# Properties predicted by machine learning

Calculations on the tantalum disulfide/1L-SnS2 contact with ML-r2SCAN+rVV10 yield a work of adhesion W_adh for rigid separation of 0.24 J/m^2. With ML-r2SCAN+rVV10, we obtain for the rhenium(0001)/1L-SnSe contact a work of adhesion W_adh for rigid separation of 2.65 J/m^2. With ML-r2SCAN+rVV10, we obtain for the rhenium(10-10)/1L-WSi2N4 contact a work of adhesion W_adh for rigid separation of 0.52 J/m^2. With ML-r2SCAN+rVV10, we obtain for the nickel disilicide (110)/1L-Bi2Se3 contact a work of adhesion W_adh for rigid separation of 0.42 J/m^2. With ML-r2SCAN+rVV10, we obtain for the PtTe/1L-MoSSe (Se side down) contact a work of adhesion W_adh for rigid separation of 0.34 J/m^2. With ML-r2SCAN+rVV10, we obtain for the tungsten disilicide (110)/1L-PtS2 contact a work of adhesion W_adh for rigid separation of 1.43 J/m^2. With ML-r2SCAN+rVV10, we obtain for the gold(110)/1L-Bi2Te3 contact a work of adhesion W_adh for rigid separation of 0.90 J/m^2. With ML-r2SCAN+rVV10, we obtain for the gold(110)/1L-arsenene contact a work of adhesion W_adh for rigid separation of 1.00 J/m^2. Calculations on the nickel monoaluminide (110)/1L-Sb2Te3 contact with ML-r2SCAN+rVV10 yield a work of adhesion W_adh for rigid separation of 1.02 J/m^2. Calculations on the titanium diselenide/1L-GaS contact with ML-r2SCAN+rVV10 yield a work of adhesion W_adh for rigid separation of 0.25 J/m^2. Calculations on the palladium ditelluride/1L-GaSe contact with ML-r2SCAN+rVV10 yield a work of adhesion W_adh for rigid separation of 0.25 J/m^2. Calculations on the yttrium(0001)/1L-α-In2Se3 (tetrahedral indium down) contact with ML-r2SCAN+rVV10 yield a work of adhesion W_adh for rigid separation of 5.78 J/m^2. Calculations on the vanadium nitride (100)/1L-SnS2 contact with ML-r2SCAN+rVV10 yield a work of adhesion W_adh for rigid separation of 0.86 J/m^2. Calculations on monolayer MoSi2N4 on TiC(100) with ML-r2SCAN+rVV10 yield a work of adhesion W_adh for rigid separation of 0.39 J/m^2. With ML-r2SCAN+rVV10, we obtain for the gold(111)/1L-HfS2 contact a work of adhesion W_adh for rigid separation of 0.53 J/m^2. With ML-r2SCAN+rVV10, we obtain for the thallium(0001)/1L-ZrSe3 contact a work of adhesion W_adh for rigid separation of 0.90 J/m^2.